Estimates, from a fitted model

# ML-estimated band gap [eV]; ML-estimated formation enthalpy [eV/atom]; ML-estimated Debye temperature [K]; ML-estimated zero-frequency dielectric constant; ML-estimated modulus of elasticity [GPa]
Ba4Si5CuSe12, 2.31 -1.25 200 10.7 40
Yb3BWO9, 3.77 -3.22 410 16.5 180
SrCd2Sb1.4As0.6 (#164), 0.46 -0.60 210 20.9 58
DyFe0.92La0.08O3, 2.13 -2.91 480 27.3 220
Cd0.89Zn0.11S, 2.51 -0.80 230 8.7 51
ZrRbS3, 1.87 -1.67 250 28.8 51
ordered W0.25Mo0.75Se2, 1.54 -0.75 250 13.5 90
ErNi0.96Sb0.9Ir0.1, 0.17 -0.92 310 20.6 150
ZnIn1.98Ga0.02Se4, 1.86 -0.71 210 10.4 51
Ba1.764H2.529I0.94Cl0.06, 3.06 -1.11 200 10.0 42
Y(AgS)3, 1.80 -0.93 220 14.7 56
CsTaO3, 3.86 -2.87 260 127 100
CuLa(PSe3)2, 1.95 -0.75 190 12.4 41
Li2ZnSiS4 (#31), 4.00 -1.21 370 7.4 56
SmBi(SbO4)2, 3.21 -2.09 390 20.4 170
Bi2LuO4F, 2.75 -2.34 290 28.7 110
K(SbS2)2 (#2), 1.90 -0.59 190 25.5 28
Ge7H3ClF2, 2.32 -0.55 220 11.8 32
Cs3Sb1.78Bi0.22Cl9, 2.87 -1.59 150 11.6 18
Zn1.25Cu1.6Sn0.98Se0.8S3.2, 1.48 -0.60 290 11.6 73
LiZnAsH2S5, 2.77 -0.55 280 7.4 34
KLi2Fe0.6H6N2.4, 2.83 -0.45 420 7.0 44
ZnAgPSe4, 2.13 -0.36 210 10.4 49
MgSnAs2, 1.11 -0.37 270 12.1 60